These calculated values have been blurred a little, so none is exact.

The table lists the approximate hybrid DFT (HSE06) segregation energy (from the interior of Si) for N substituting for Ge or Si at the Ge/Si(110) heterointerface (sheet concentration of 1.59×10¹⁴ atoms/cm²) (remark: another sort of site lies lower) as about -0.11 eV.
Based on approximate hybrid DFT (HSE06), the metastable transition level below conduction band (+4/+3) for a vacancy of O next to a vacancy of O in rutile TiO2 (P42/mnm) (remark: sensitive to the host's soft mode; v_O–v_O(+4) may not be converged) is estimated at 0.64 eV.
Within approximate hybrid DFT (HSE06), the migration barrier (along [0 1 0]) for C<sub>i</sub> migration in orthorhombic YF<sub>3</sub> (q=+4) comes to 2.72 eV.
For the lowest energy found relative to the nearest pair (charge -1, 4.74 Å apart) for N on S's site next to O on S's site in 2H-WS2 (P63/mmc), the approximate DFT (r2SCAN) value is about 0.3 eV.
Evaluating the valence offset (film less substrate) for the Si (111)/cubic C (111) heterojunction with approximate r2SCAN+rVV10 with HSE06 band edges gives 1.0 eV.
The predicted metastable transition level below conduction band (-1/-2) for a B<sub>Si</sub>-H<sub>i</sub> pair in α-quartz SiO<sub>2</sub> (remark: B_Si–H_i(-2) is lower with its parts further apart; the host may rearrange around B_Si–H_i(-2)), using approximate hybrid DFT (HSE06), is about 1.9 eV.
Evaluating the valence offset (film less substrate) for the GaSb (100)/Mg<sub>3</sub>Sb<sub>2</sub> (10-11) heterojunction with approximate r2SCAN+rVV10 with HSE06 band edges gives about 0.00 eV.
